Estimates, from a fitted model

# ML-estimated Debye temperature [kelvin]; ML-estimated thermal conductivity [W/m·K]
Ho<sub>0.8</sub>Se<sub>0.2</sub>P<sub>5</sub> = 372 3.02
NaMg<sub>5</sub>Sn<sub>4</sub> = 258 12.0
In<sub>2</sub>Rh = 267 31.5
HfNb<sub>5</sub>GeS<sub>5</sub> = 349 2.73
NbZn<sub>2</sub>BiO<sub>6</sub> = 354 1.48
K<sub>4</sub>Ba<sub>9</sub>Si<sub>2</sub>P<sub>10</sub> = 213 0.96
Mn<sub>2</sub>SnPt = 233 8.1
PrPtPb = 201 7.7